# Estimates from a network trained on simulations for materials that may not exist

Formula & Space group & Method & Result \\
\hline
tetragonal Cu$_{3}$HgS$_{4}$ & I-42m & ML-r2SCAN & plasma frequency 3.72 eV \\
LaMn2Zn12In12Cu6Pd3 & R3m & ML-r2SCAN & plasma frequency 4.08 eV \\
Ti3Ag2Al4 & Cmmm & ML-r2SCAN & plasma frequency 2.81 eV \\
orthorhombic Ca$_{2}$Ni$_{5}$Mn$_{5}$ & Pmmm & ML-r2SCAN & plasma frequency 3.33 eV \\
RuPtAl2 & P4/mmm & an ML model of the bands' velocities (r²SCAN, with PBEsol's spin-orbit correction) & plasma energy in r2SCAN 4.77 eV \\
UIrHf2 & Pnma & ML-r2SCAN & plasma frequency 1.72 eV \\
orthorhombic YCu$_{5}$Hg$_{2}$ & Immm & ML-r2SCAN & plasma energy in r2SCAN 5.67 eV \\
cubic Ga$_{2}$Ni$_{5}$B$_{3}$Ir & Pm-3n & ML-r2SCAN & plasma frequency 3.34 eV \\
tetragonal Sc$_{5}$Zn$_{4}$Fe & P4/mmm & ML-r2SCAN & plasma frequency 4.13 eV \\
orthorhombic SmZn$_{13}$FeGe$_{14}$ & Amm2 & ML-r2SCAN & plasma frequency 2.43 eV \\
cubic SmTlAg$_{5}$Pd$_{4}$Pt$_{4}$Au$_{5}$ & F-43m & ML-r2SCAN & plasma frequency 4.01 eV \\
triclinic BaAuInGe$_{2}$ & P1 & ML-r2SCAN & plasma frequency 3.68 eV \\
orthorhombic Y$_{4}$AuC$_{2}$ & Cmcm & ML-r2SCAN & plasma frequency 2.06 eV \\
monoclinic FeMg$_{3}$B$_{4}$ & Pm & ML-r2SCAN & plasma frequency 2.71 eV \\
AgGe5IrPdSe10 & R3m & ML-r²SCAN+rVV10 & plasma frequency 1.95 eV \\
Sc4RuRh3 & Pmmm & ML-r2SCAN & plasma frequency 4.75 eV \\
cubic Au$_{4}$Pt$_{3}$Ru & Pm-3m & ML-r²SCAN+rVV10 & plasma frequency 5.33 eV \\
NiPd6Cu7 & R-3 & ML-r2SCAN & plasma frequency 4.46 eV \\
monoclinic NiMnTe$_{2}$ & P2$_{1}$/c & ML-r²SCAN+rVV10 & plasma frequency 1.88 eV \\
tetragonal SrSm$_{12}$ & I4/mmm & ML-r2SCAN & plasma frequency 2.03 eV \\
trigonal Ba$_{24}$Ca$_{8}$ZrZn$_{7}$ & P-3m1 & ML-r2SCAN & plasma frequency 1.14 eV \\
trigonal NiPt$_{3}$Ag$_{2}$ & P-3m1 & ML-r2SCAN & plasma frequency 6.46 eV \\
tetragonal Sc$_{3}$ZrPd$_{4}$ & P4/mmm & ML-r2SCAN & plasma frequency 5.51 eV \\
monoclinic CaCu$_{2}$LiF$_{8}$ & C2/m & ML-r²SCAN+U & plasma frequency 0.86 eV \\